Surrogate-model predictions

At the ML-r2SCAN+rVV10 level, rhombohedral LaAlO3(11-20)/monoclinic ScTaO4(110) shows an ideal work of separation of 2.08 J/m^2.